{"compound": "AuAlTe2", "space_group": "Ibam", "system": "F on Te's site, in the growth that favours it most", "method": "ML-r2SCAN+rVV10 with HSE06 band edges", "remark": "further charges may be stable", "defect formation energy ΔHD,q (q = +1, EF = EV) [eV]": 1.6}
{"compound": "orthorhombic Hf6TcFe5", "space_group": "No. 71", "method": "ML-r²SCAN", "density of states at the Fermi energy [per eV per atom]": 0.26}
{"compound": "rhombohedral Sc4Cr2NiBe", "space_group": "No. 166", "method": "ML-r²SCAN", "magnetization M [μ_B/atom]": 0.36}
{"compound": "monoclinic SrAgAuGeS4", "space_group": "No. 5", "method": "ML-r2SCAN+rVV10", "phonon contribution to the Helmholtz free energy (T = 1000 K) [meV/atom]": -427}
{"compound": "SmPtF7", "space_group": "P21/c", "system": "at 300 K", "method": "ML-r²SCAN", "thermal diffusivity of the lattice [mm²/s]": 0.9}
{"compound": "triclinic Cs8VAs14O3F", "space_group": "No. 1", "method": "ML-r2SCAN shifted to the HSE06 gap + SOC", "birefringence (λ = 589 nm)": 0.4}
{"compound": "tetragonal NiAl5Cu2", "space_group": "No. 139", "method": "ML-r²SCAN", "total DOS at the Fermi energy calculated with SOC [per eV per atom]": 0.25}
{"compound": "Sc9Zn4Ni9Ir4", "space_group": "Cmc21", "method": "ML-r²SCAN", "transport spin polarization Pt [%]": 7}